These calculated values have been blurred a little, so none is exact

Task: estimate the approximate r2SCAN result for mobile interstitial In in charge state +3 in ZrO2 (P21/c) (monoclinic).
Answer: migration barrier (within the (-1 0 2) plane) 1.95 eV

Task: estimate the approximate r2SCAN result for Ge migration by the interstitial mechanism in InP (F-43m) (zinc-blende, charge +2).
Answer: hopping barrier for long-range diffusion (in all three dimensions) 1.27 eV

Task: estimate the approximate r2SCAN result for the +1 state of Au in interstitial configuration in MgO (rock-salt).
Answer: activation energy for migration (in all three dimensions) 0.87 eV

Q: What does approximate r2SCAN give for mobile interstitial C [-2] in HfO2 (Pca21) (polar orthorhombic)?
A: The diffusion barrier (along [0 0 1]) is 1.2 eV.

Task: estimate the approximate r2SCAN result for the 0 state of the Ni interstitial in GaAs (F-43m) (zinc-blende).
Answer: activation energy for migration (in all three dimensions) 0.39 eV